{"compound": "rhombohedral ZrCl2(0001)/rhombohedral Ba3Nb2O8(01-12) heterojunction", "method": "ML-r2SCAN+rVV10 with HSE06 band edges", "valence band offset (ZrCl2 relative to Ba3Nb2O8) [eV]": 2.75}
{"compound": "Fm-3m Mg2Ge(111) on Fm-3m CdO(100)", "method": "ML-r2SCAN+rVV10 with HSE06 band edges", "valence band offset (Mg2Ge relative to CdO) [eV]": 1.91}
{"compound": "rhombohedral Al2O3(11-23)/orthorhombic antiperovskite Ba3GeO(010) heterojunction", "method": "ML-r2SCAN+rVV10 with HSE06 band edges", "valence band offset (Al2O3 relative to Ba3GeO) [eV]": -5.01}
{"compound": "cubic C(100)/monoclinic As2Se3(010) heterojunction", "method": "ML-r2SCAN+rVV10 with HSE06 band edges", "valence band offset (C relative to As2Se3) [eV]": -0.68}